amorphous SiO2/HfO2 with an oxide layer of 75% U and 25% La by ML-DFT (r2SCAN) (remark: a learned potential made the glass; this method failed a lab check; the HfO2 is largely crystalline) => Vth change -0.266 V